Values estimated by a neural network for materials that may not exist

When amorphous strontium silicon aluminum oxide (Si/(Sr+Si+Al) = 0.27, Al/(Sr+Si+Al) = 0.24) is calculated with ML-r²SCAN (remark: a learned potential made the glass), the predicted electronic band gap taking tail states into account is 4.01 eV.
When Hf4PdC3 (#194) is calculated with ML-r²SCAN, the plasma energy is 3.44 eV.